These calculated values have been blurred a little, so none is exact.

For reference, the approximate HSE06 E$_b$ (neutral defects, energy cost of separating the pair) for substitutional Si neighboring substitutional Sn (SiC–SnC) in cubic diamond (C) is about -3.32 eV.
If approximate r2SCAN is used for an interstitial F atom at the Si$_{0.75}$Ge$_{0.25}$-on-Si(001) interface (0.84 × 10¹⁴ atoms per square centimeter) (remark: the alloy is an ordered stand-in), the resulting E$_{seg}$ (from bulk Si) is about -0.1 eV.
Modelling sample 4 of the junction between amorphous Ti$_{0.62}$(Si,Ge)0.38 and the underlying Si$_{0.5}$Ge$_{0.5}$ with one P atom in an interstice of the film (site 1, coordination shell of 4 Ti, 2 Ge and 1 Si) with approximate r²SCAN (VASP, relaxed, k points: 4), one finds that the impurity segregation energy from the bulk is -1.13 eV.
For N on O's site next to Si on Sc's site in cubic Sc2O3 (Ia-3), the approximate r2SCAN lowest obtained energy ΔE$_{min}$ at 4.65 Å defect spacing and charge 0, measured from the closest-pair configuration is about 0.64 eV.
